Formula & Space group & Method & Remark & Result \\
\hline
amorphous 75SiO$_{2}$-17.5Lu$_{2}$O$_{3}$-7.5B$_{2}$O$_{3}$ (mol%) & - & ML-r²SCAN+rVV10 & a learned potential made the glass & density 4.11 g/cm³ \\
AgTaO$_{3}$/KTaO$_{3}$ heterojunction, strained to SrHf$_{0.25}$Ti$_{0.75}$O$_{3}$ (001) & - & an ML model of a dielectric-dependent hybrid + SOC & this method failed a lab check & electron barrier from the first layer into the second -0.14 eV \\
Rh$_{2}$Si/GaSb(001) metal-semiconductor junction & - & ML-r²SCAN & - & interface energy 0.77 J/m² \\
Zn$_{3}$Sc$_{4}$Se$_{9}$ & C2 & ML-HSE & - & predicted band gap 1.77 eV \\
Th2CN & P4/mmm & ML-HSE & - & predicted band gap 0.00 eV \\
Ac$_{2}$YH$_{3}$Cl$_{6}$ & R3m & ML-r²SCAN+rVV10 & - & predicted band gap 4.68 eV \\
MgFeGa & Cmcm & ML-PBEsol + SOC & - & phonon-limited resistivity at 300 K 46.0 μΩ cm \\
K$_{3}$BeCl$_{2}$F$_{6}$ & Immm & ML-r²SCAN & - & electronic permittivity by r2SCAN 2.23 \\